Machine-learning estimates for possibly hypothetical materials (not simulated directly)

[an ML model of a learned potential] a-Si22.6Al17.7O35.8N23.9: specific mass = 2.8 g/cm3
[ML-r2SCAN meta-GGA] a-Nb16.8Zr7.6Al7.3O68.3 (remark: a learned potential made the glass): static relative permittivity εr = 19
[ML-r2SCAN+rVV10] a-Si20.3Te13O66.7 (remark: a learned potential made the glass): gravimetric density = 3.7 g/cm3
[ML-r2SCAN meta-GGA] LuAl2Si2 [I4/mmm], (101) surface plane: surface energy per unit area = 1.0 J/m²
[ML-r2SCAN with HSE06 band edges] MgP2 [P4_32_12], substitutional selenium on the phosphorus site (Se_P) (remark: further charges may be stable): (1+/0) defect level above the top of the valence band = 1.5 eV
[ML-r2SCAN meta-GGA] Ta2WCN2 [P3m1]: predicted VBM–CBM gap = 0.0 eV
[ML-r2SCAN meta-GGA] YbUPo4 [Imm2], (010) surface plane: WF = 4.7 eV
[ML-HSE06 hybrid DFT] RhSbS [Pbca], (100) surface, from the bulk band edges: ionization potential = 5.6 eV
[ML-r2SCAN+rVV10] KAg3Ge4Te8 [P3], neutral tellurium vacancy defect (Vac_Te), Te-rich: E_form = 1.1 eV
[ML-r2SCAN+rVV10] BeGe2P2 [P2]: shear modulus = 66 GPa
[ML-r2SCAN meta-GGA] MgHf2Co2 [P4/mbm], (100) surface plane: surface energy per unit area = 1.8 J/m²
[ML-r2SCAN meta-GGA] ordered Sr0.5Ca0.5In2O4 [Imm2]: bulk modulus B0 = 130 GPa
[ML-r2SCAN meta-GGA] bismuth metasilicate (Bi2SiO5) [C2/c], (001) surface plane: ionization potential = 5.8 eV
[ML-r2SCAN meta-GGA] Pb2Ti12W6N21 [P-3], (12-32) surface plane: WF = 3.7 eV
[ML-r2SCAN+rVV10] PdGeO3 [Pmma], (111) surface plane: ionization potential = 6.2 eV
[an ML model of an optimally tuned hybrid with spin-orbit coupling] MgZnTiO4 [P4_322]: predicted VBM–CBM gap = 5.3 eV
[ML-r2SCAN+U] CdLaCoRuO6 [Cm]: predicted VBM–CBM gap = 0.8 eV
[ML-HSE06 hybrid DFT] amorphous germanium-arsenic-selenium (20 at.% Ge, 8 at.% As and 72 at.% Se) (remark: a learned potential made the glass): predicted Eg excluding tail states = 2.4 eV
[ML-r2SCAN meta-GGA] GaPt8 [R-3m]: predicted VBM–CBM gap = 0.0 eV
[ML-r2SCAN+rVV10] ZrTeSe4 [P2/m]: CBM effective mass = 0.4 m₀
[ML-r2SCAN meta-GGA] IrSn on AlP(001): specific interfacial energy = 0.8 J/m²
[ML-r2SCAN meta-GGA] NdBO3 [Pnma], (021) surface, from the bulk band edges (remark: 4f levels left out): ionization potential = 6.0 eV
[ML-r2SCAN+rVV10 with HSE06 band edges] Zr(0001) on top of corundum-structured Al2O3(0001): barrier height ΦBn = 3.9 eV
[ML-DD-RSH-CAM] LaY7O12 [C2/c], Sc on Y's site (remark: further charges may be stable): (0/1-) defect level above the top of the valence band = 6.4 eV
[ML-r2SCAN meta-GGA] Ba2BiVO6 [Cmc2_1]: low-frequency dielectric constant = 12
[ML-r2SCAN+rVV10] La2Rh3AgSb4 [P-4m2], Rh/La site exchange, charge: 0: formation energy of a pair of neighbouring anti-site defects = 3.9 eV
[ML-r2SCAN+rVV10] Sc4SnTe3 [P4/nmm], (001) surface plane: WF = 3.7 eV
[an ML model of a dielectric-dependent hybrid + SOC] β-Ga2O3/β-AlGaO3 grown on β-Al1.25In0.5Ga0.25O3(001) (remark: this method failed a lab check): Ev(first layer) - Ev(second layer) = 0.1 eV
[ML-r2SCAN+rVV10] AlSiSe [P-3m1], neutral selenium vacancy defect (Vac_Se), Se-rich: E_form = 4.0 eV
[ML-r2SCAN meta-GGA] PbUAl2 [I4/mmm]: shear modulus = 43 GPa
[ML-r2SCAN meta-GGA] Mg3Al on top of a-ZrO2 (remark: a learned potential made the glass; this method failed a lab check): effective work function = 3.5 eV
[ML-PBE0] Na2MgSn(NbO4)2(SO4) [Cc] (remark: without LO-TO splitting): highest phonon wavenumber at q = 0 (without LO–TO splitting) = 1131 cm-1